Learned estimates of DFT results for real and hypothetical materials (not simulated directly):

YB [Cmcm]
functional: ML-r²SCAN
intrinsic resistivity at 300 K: 27.1 μΩ cm

Fm-3m Au (111) on an I4/mcm TlSe (211) substrate
functional: ML-r2SCAN+rVV10 with HSE06 band edges
remark: this method failed a lab check
n-SBH: 0.25 eV

largely disordered LaZr on amorphous Al2O3 with 2 O/nm² between them
functional: ML-r²SCAN
remark: a learned potential made the glass
ideal work of separation with unrelaxed surfaces: 3.60 J/m2

amorphous LaGaAlON (25.5 at.% La, 10.6 at.% Ga, 7.9 at.% Al, 35.8 at.% O and 20.1 at.% N)
functional: ML-r2SCAN+rVV10
remark: a learned potential made the glass
E-modulus: 86 GPa

monoclinic InSb15I48(11-1) surface [#8]
functional: ML-r2SCAN+rVV10
surface energy per unit area: 0.16 J/m2

a-Sn0.73Si0.27O1.45N0.36
functional: ML-r²SCAN
remark: a learned potential made the glass
estimated Eg (with band tails): 2.11 eV

rhombohedral AlRh4Sc3(10-11) surface [#166]
functional: ML-r²SCAN
work function Φ: 3.49 eV

monolayer ZrNCl on Ti3C2Cl2
functional: ML-r2SCAN+rVV10 with HSE06 band edges
remark: this method failed a lab check
n-SBH: 0.25 eV